Estimates for ideal, clean interfaces

{"formula": "B-terminated aluminium diboride-type magnesium diboride (0001) covered by CuPd(110)", "xc": "ML-estimated r²SCAN+rVV10", "remark": "this method has passed no lab check, and failed one on pairs that react", "interfacial cleavage energy [J/m²]": 4.08}